Formula & Space group & System & Method & Remark & Result \\
\hline
YZrFe$_{7}$ & R$\bar{3}$m & (0001) surface & ML-r²SCAN & - & specific surface energy 2.10 J m⁻² \\
FeSc$_{7}$Cl$_{12}$ & P2$_{1}$/c & (001) surface & ML-RPBE & - & H adsorption energy (RPBE) -0.21 eV \\
amorphous Ti70Zr30 oxide & - & - & ML-r²SCAN+rVV10 & a learned potential made the glass & Young modulus 129 GPa \\
BL NbFeTe$_{5}$ & - & - & ML-r²SCAN+rVV10 & this method failed a lab check & work of adhesion 0.354 J m⁻² \\
Cr$_{2}$Se$_{2}$S & Pna2$_{1}$ & Se-on-S antisite defect (SeS) & ML-HSE & further charges may be stable & (0/−1) defect level above the top of the valence band 1.24 eV \\
(Ra,V)O$_{x}$-inserted amorphous SiO$_{2}$/HfO$_{2}$ (inserted cations: 75% Ra, 25% V) & - & - & ML-r²SCAN & a learned potential made the glass; this method failed a lab check; the HfO2 is largely crystalline & gate threshold voltage shift -1.015 V \\
Fm$\bar{3}$m Au(100)/P$\bar{3}$m1 CaMg$_{2}$Sb$_{2}$(0001) interface & - & - & ML-r²SCAN+rVV10 & this method failed a lab check & interfacial work of separation 1.56 J m⁻² \\
KTmAgO$_{2}$ & R3m & Tm and Ag on each other's sites, charge: 0 & ML-r²SCAN & - & close anti-site pair energy 5.01 eV \\
stannite-type Cu$_{2}$HgSnS$_{4}$ & - & Au substituting for Hg (AuHg) & ML-r²SCAN with HSE06 band edges & further charges may be stable & (0/−1) defect level above the top of the valence band 0.05 eV \\
BaPrSn$_{2}$S$_{6}$ & Pmc2$_{1}$ & (100) surface & ML-RPBE & - & O adsorption energy (RPBE) 0.97 eV \\
SrN$_{2}$Ru & R$\bar{3}$m & - & ML-r²SCAN & - & room-temperature resistivity 68 micro-ohm cm \\
amorphous Si73Hf27 oxide & - & - & ML-r²SCAN+rVV10 & a learned potential made the glass & Young modulus 72 GPa \\
ordered Mg$_{0.5}$Zn$_{0.5}$Te$_{0.5}$Se$_{0.5}$ & R3m & Ga substituting for Te (GaTe), in the growth that favours it most & ML-r²SCAN+rVV10 with HSE06 band edges & further charges may be stable & ΔH$_{f}$ (E$_{F}$ = E$_{VBM}$ + E$_{g}$/2) 2.53 eV \\
CaB$_{2}$O$_{4}$ & P2$_{1}$/c & - & ML-HSE & - & formation energy per atom -2.83 eV/atom \\
ordered Cd$_{0.5}$Hg$_{0.5}$Se & I$\bar{4}$2d & Cd vacancy hopping, ion charge: 2, path: the easiest & ML-r²SCAN on a learned potential's paths & - & activation energy for migration 0.86 eV \\
1L PbI$_{2}$/1T-TaSe$_{2}$ interface & - & - & ML-r²SCAN+rVV10 & - & unrelaxed work of separation W$_{sep}$ 0.21 J m⁻² \\
CaMnGe$_{2}$O$_{6}$ & C2 & O vacancy hopping, ion charge: -2, path: the easiest & ML-r²SCAN+U on a learned potential's paths & - & activation energy for migration 0.73 eV \\
LiBiCu$_{15}$Ga$_{8}$V$_{7}$S$_{32}$ & P1 & (011) surface & ML-r²SCAN & - & specific surface energy 0.48 J m⁻² \\
BL Nb$_{3}$SeBr$_{7}$ & - & - & ML-r²SCAN+rVV10 & this method failed a lab check & work of adhesion 0.249 J m⁻² \\
melt-quenched amorphous Si$_{24.6}$Al$_{8.1}$B$_{2.5}$O$_{64.9}$ & - & - & ML-r²SCAN+rVV10 & a learned potential made the glass & formation energy -2.96 eV/atom \\
In$_{0.5}$Ga$_{0.5}$As$_{0.5}$Sb$_{0.5}$/InAsP (P fraction 0.5625) interface (substrate: GaSb(001)) & - & - & ML-HSE06 with spin–orbit coupling & this method failed a lab check & valence band offset ΔE$_{v}$ (positive if lower in InAs$_{0.4375}$P$_{0.5625}$) 0.45 eV \\
1L MoSSe (S side down)/TiS$_{2}$ interface & - & - & ML-r²SCAN+rVV10 with HSE06 band edges & this method failed a lab check & Schottky barrier Φ$_{n}$ 1.40 eV \\
CIrI$_{5}$ & P2$_{1}$ & (001) surface & ML-r²SCAN & - & valence band maximum below the vacuum level 6.00 eV \\
CoHPO3 & R-3 & - & ML-r²SCAN+U+rVV10 & - & formation energy per atom -1.69 eV/atom \\
Sr$_{4}$ZnIn & P$\bar{1}$ & - & ML-r²SCAN & - & estimated band gap 0.00 eV \\
Y2Sc2Al3 & P6/mmm & - & ML-PBEsol with spin–orbit coupling & - & room-temperature resistivity 68 micro-ohm cm \\
BaPd$_{2}$As$_{2}$ & I4/mmm & (211) surface & ML-r²SCAN+rVV10 & - & specific surface energy 0.83 J m⁻² \\
Fm$\bar{3}$m MgO(100)/P$\bar{6}$2m Pd$_{2}$Si(10$\bar{1}$0) interface & - & - & ML-r²SCAN+rVV10 & this method failed a lab check & interfacial work of separation 1.06 J m⁻² \\
trirutile-type Li$_{2}$TiF$_{6}$ & - & - & ML-r²SCAN & - & valence-band hole effective mass 4.1 m0 \\
amorphous Ge57N31H7O5 at 1.671 g/cm³ & - & - & ML-r²SCAN+rVV10 & a learned potential made the glass & formation energy -0.01 eV/atom \\
ScAlZn$_{2}$AsN$_{5}$ & P$\bar{1}$ & - & ML-HSE & - & estimated band gap 3.24 eV \\
BeWN$_{2}$ & P6$_{3}$mc & - & ML-r²SCAN+rVV10 & - & electron effective mass 0.61 m0 \\